Predictions of a model fitted to DFT for real and hypothetical materials.

Q: What does ML-r²SCAN+rVV10 give for Al0.74Y0.14B0.12OxNy glass (N/(N+O) = 0.49) (remark: a learned potential made the glass)?
A: The formation energy is -2.27 eV/atom.